ML estimates for possibly hypothetical materials:

SrNiTiO(PO4)2 (Pnma, No. 62)
functional: ML-r²SCAN+U shifted to the HSE06 gap
long-wavelength Δn: 0.056

Al2Te2S (Cc)
functional: ML-r²SCAN+rVV10 shifted to the HSE06 gap
long-wavelength Δn: 0.071

Li(NH3)2Br (C2/c, No. 15)
functional: ML-r²SCAN+rVV10 shifted to the HSE06 gap
long-wavelength Δn: 0.037

Na2PbNb2O7 (P-1, No. 2)
functional: ML-r²SCAN shifted to the HSE06 gap with spin–orbit coupling
long-wavelength Δn: 0.071

Ga10H8N4At4 (P-1, No. 2)
functional: ML-r²SCAN+rVV10 shifted to the HSE06 gap
long-wavelength Δn: 0.140

NiGa2SnO6 (R3, No. 146)
functional: ML-r²SCAN+U shifted to the HSE06 gap
long-wavelength Δn: 0.0270

MoGe2O6 (P21/m, No. 11)
functional: ML-r²SCAN+U shifted to the HSE06 gap
long-wavelength Δn: 0.122

AgCo(SO4)2 (P-1, No. 2)
functional: ML-r²SCAN+U shifted to the HSE06 gap
long-wavelength Δn: 0.221

Sr8Cd4Se3S9 (P63mc, No. 186)
functional: ML-r²SCAN+rVV10 shifted to the HSE06 gap
long-wavelength Δn: 0.0152

Ce2N2Po (I4/mmm, No. 139)
functional: ML-r²SCAN shifted to the HSE06 gap
long-wavelength Δn: 0.38

BaZrGeO5 (C2/c, No. 15)
functional: ML-r²SCAN shifted to the HSE06 gap
long-wavelength Δn: 0.076

LiMgGeOsO6 (Pnn2, No. 34)
functional: ML-r²SCAN shifted to the HSE06 gap
long-wavelength Δn: 0.173

Sr4Ti11O26 (P1, No. 1)
functional: ML-r²SCAN shifted to the HSE06 gap
long-wavelength Δn: 0.082

Pb2H6PONSF2 (P-1, No. 2)
functional: ML-r²SCAN+rVV10 shifted to the HSE06 gap
long-wavelength Δn: 0.104

RbVW2O8 (P-3m1, No. 164)
functional: ML-r²SCAN+U shifted to the HSE06 gap
long-wavelength Δn: 0.0194

SnAlCN (R3m)
functional: ML-r²SCAN shifted to the HSE06 gap
long-wavelength Δn: 0.090

YN (P63/mmc)
functional: ML-r²SCAN shifted to the HSE06 gap
long-wavelength Δn: 0.134

CuTa2O6 (P-1)
functional: ML-r²SCAN shifted to the HSE06 gap
long-wavelength Δn: 0.191

CaMnSe2 (R-3m, No. 166)
functional: ML-r²SCAN+rVV10 shifted to the HSE06 gap
long-wavelength Δn: 0.0185

Na2CdB2O5 (C2/c)
functional: ML-r²SCAN shifted to the HSE06 gap
long-wavelength Δn: 0.067

La2HgS4 (C2/m)
functional: ML-r²SCAN+rVV10 shifted to the HSE06 gap
long-wavelength Δn: 0.184

Cu3W2O8(OH)2 (P-1, No. 2)
functional: ML-r²SCAN shifted to the HSE06 gap
long-wavelength Δn: 0.083

RbAg2NpCl6 (P-1, No. 2)
functional: ML-r²SCAN+rVV10 shifted to the HSE06 gap
long-wavelength Δn: 0.054

Ca2GaTaO6 (P21/m)
functional: ML-r²SCAN shifted to the HSE06 gap
long-wavelength Δn: 0.033